Machine-learning estimates, not calculations

monoclinic HfO2 (P21/c), Lu on Hf's site next to interstitial N; ML-estimated HSE06 (remark: shallow levels aren't counted); transition level ε(-2/-4) measured from the VBM: 3.92 eV
4H-silicon carbide (P6_3mc, No. 186), Sc-Mg pair (Sc_Si–Mg_C); estimated HSE06 (remark: shallow levels aren't counted); transition level ε(-2/-3) measured from the VBM: 3.05 eV
HfZrO4 (Pc), Fe on Hf's site next to La on Zr's site, an ordered alloy; surrogate HSE06 (remark: shallow levels aren't counted); acceptor ionization energy (0/-1): 0.97 eV
wurtzite gallium nitride (P6_3mc, No. 186), vacancy-Mg pair (v_N–Mg_Ga); surrogate HSE06 (remark: shallow levels aren't counted); transition level ε(+2/0) measured from the VBM: 0.77 eV
alpha-quartz SiO2 (P3221), Be on Si's site next to Li on Si's site; ML-HSE06 (remark: shallow levels aren't counted); transition level ε(+1/0) measured from the VBM: 1.36 eV
β-gallium oxide, Ti-Mo pair (Ti_Ga–Mo_Ga); ML-HSE06 (remark: shallow levels aren't counted); transition level ε(+2/+1) measured from the VBM: 2.76 eV
m-zirconia, Zr-Cl pair (Zr_i–Cl_i); ML-predicted HSE06 (remark: shallow levels aren't counted); transition level ε(+1/0) measured from the VBM: 4.45 eV